ML estimates for real and hypothetical materials (not calculations).

ML-r2SCAN run on monoclinic Co₅Fe₄Ge (C2/m), (101)-oriented surface finished: surface energy = 2.4 J/m2
ML-HSE06 run on cubic Si (Fd-3m), substitutional phosphorus atom (P_Si) (remark: further charges may be stable) finished: transition level above valence band (+1/0) = 1.1 eV
ML-r²SCAN, quasi-harmonic to first order run on orthorhombic Sn₂Au (Pbca) finished: mean linear thermal expansion at 300 K by r2SCAN = 15 10⁻⁶/K
ML-r²SCAN+rVV10 run on amorphous Sb23Te38S39 (remark: a learned potential made the glass) finished: formation energy = 0.0 eV/atom
ML-r²SCAN+rVV10 run on tetragonal ReRb₂F₂Cl₄ (I4/mmm) finished: hole mass = 5 m_e
ML-r2SCAN run on monoclinic CaBePO₄F (Cc) finished: static permittivity = 9
ML-r²SCAN+rVV10 run on amorphous Ge₁₄Sb₃₁Si₁₀Te₄₅ (remark: a learned potential made the glass) finished: Young's modulus = 24 GPa
ML-r2SCAN run on hexagonal Ag₃Ni₁₀Mn₂Y₃Ge₅ (P-62m) (remark: without LO-TO splitting) finished: top optical phonon = 287 cm-1
ML-r2SCAN run on trigonal Sn₂Ni₈InSc₃ (P3m1) finished: phonon-limited resistivity at 300 K = 48 μΩ cm
ML-r²SCAN with HSE06's shift run on amorphous Sn₀.₅₇Zn₀.₂₃In₀.₁₁Zr₀.₀₉O₁.₇₁₅ (remark: a learned potential made the glass; this method failed a lab check) finished: estimated Tauc gap = 2.5 eV
ML-r²SCAN+rVV10 run on amorphous Zr₀.₄₅Y₀.₃₃Si₀.₂₂O₁.₈₃₅ (remark: a learned potential made the glass) finished: formation energy = -3.6 eV/atom
ML-HSE06 run on monoclinic Pt₂Ta₅B₁₄ (P2₁/m) finished: estimated band gap = 0.0 eV
ML-r2SCAN run on TaRh₃/cadmium telluride (001) finished: interface energy = 1.1 J/m²
ML-r²SCAN with HSE06's shift run on amorphous Si₀.₈₁Ta₀.₁₉O₂.₀₉₅ (remark: a learned potential made the glass; this method failed a lab check) finished: estimated Tauc gap = 5.6 eV
ML-r²SCAN+rVV10 with HSE06 band edges run on CuZn(110)/zinc tungstate (010) finished: electron barrier = 0.7 eV
ML-r2SCAN run on trigonal FeZn₂CuO₄ (P-3m1), paired Fe-on-Cu and Cu-on-Fe antisites, charge: 0 finished: energy to exchange two nearby atoms = 1.4 eV
ML-r2SCAN run on amorphous Ni54Al26Si12Ti8 oxide (remark: a learned potential made the glass) finished: formation energy = -2.6 eV/atom
ML-r2SCAN run on triclinic LuS₂ (P-1) finished: estimated band gap = 1.8 eV
ML-HSE06 run on tetragonal Cu₂AgAsO₄ (I-4) finished: estimated band gap = 0.5 eV
ML-r2SCAN run on tetragonal CoMg₂H₅ (P4/nmm), (101)-oriented surface, from the bulk band edges finished: ionization energy = 3.0 eV
ML-r²SCAN+rVV10 run on monoclinic FeNiSe₄ (C2/m), (010)-oriented surface finished: work function = 5.4 eV
ML-r²SCAN on a learned potential's paths run on trigonal Ru₄Sr₅O₁₅ (P-3c1), strontium hopping between interstitial positions, ion charge: 1, path: the easiest finished: migration barrier = 0.5 eV
ML-r2SCAN run on Ca7SnN6 (Pbcn) (remark: without LO-TO splitting) finished: top optical phonon = 633 cm-1
ML-r²SCAN+rVV10 run on orthorhombic Nb₂TaLi (Cmme), (001)-oriented surface finished: work function = 3.0 eV
ML-r²SCAN+rVV10 run on amorphous Ta₀.₈₂Al₀.₁₈O₂.₃₂ (remark: a learned potential made the glass) finished: formation energy = -3.1 eV/atom
ML-r²SCAN+rVV10 run on Rb3TeSe2 (P-62m) finished: energy of formation = -1.1 eV/atom
ML-r2SCAN run on Si₇W₂₉Zr₆₄ glass (remark: a learned potential made the glass; the modulus is about 15% above a fully relaxed glass's) finished: Young's modulus = 96 GPa
ML-r2SCAN run on La2Pd4BiAs3 (P-4m2) finished: plasma frequency = 3.5 eV
ML-r²SCAN+rVV10 with HSE06 band edges run on niobium arsenide (001) deposited on germanium(100), fit 4 (remark: this method failed a lab check) finished: electron barrier = 0.7 eV
an ML model of a dielectric-dependent hybrid+SOC run on potassium tantalate/KTaₓSb₁₋ₓO₃ (x = 0.75) heterostructure, pseudomorphic on SrTiO₃(001) (remark: this method failed a lab check) finished: electron barrier from the first layer into the second = 0.3 eV
ML-r2SCAN run on cubic Mn (Pm-3n), Sr at infinite dilution finished: heat of solution from its element = 3.4 eV
ML-r²SCAN+rVV10 run on orthorhombic Zr₃Te₂Pt₃C₂ (Cmcm) finished: energy of formation = -0.8 eV/atom